Crystal; Space group; System; Theory; Remark; Result
(10-11) AlO surface; R3m; -; ML-r2SCAN+D4; -; surface energy 1.35 J/m²
(321) Ni4SrGe2 surface; I4/mcm; -; ML-PBEsol; -; surface energy 1.37 J/m²
RuMoSmGe2; I-4m2; -; ML-PBEsol; -; formation energy -0.45 eV per atom
CsMgSbPbAu3; P-3; -; ML-r2SCAN; -; bulk modulus 32.1 GPa
Zn8Cd7HgSe8S8; P1; -; ML-r2SCAN; -; electron effective mass 0.150 electron masses
Ti2Ga3 on InGaAs2(001); -; -; ML-r2SCAN; -; interface energy 0.65 J/m²
(001) CuPt5Y4 surface; C2/m; -; ML-r2SCAN; -; surface energy 1.28 J/m²
Zr4Mo3F2N2; I4/mmm; -; ML-r2SCAN; -; bulk modulus 202 GPa
interface of YAl0.5Sc0.5O3 with Na0.5Ag0.5SbO3 on LSAT(001); -; -; an ML model of a dielectric-dependent hybrid+SOC; this method failed a lab check; electron barrier from the first layer into the second -4.04 eV
Mn3TaTe4; P-43m; Mo on Ta's site; ML-r2SCAN+rVV10 with HSE06 band edges; further charges may be stable; transition level above valence band (0/-1) 1.22 eV
TiSO; Ia-3d; -; ML-r2SCAN, without spin-orbit coupling, averaged at 300 K, over all directions; -; mean hole mass 0.42 mₑ
amorphous Si0.65Al0.2B0.15O1.82; -; -; ML-r2SCAN; a learned potential made the glass; static dielectric constant 4.20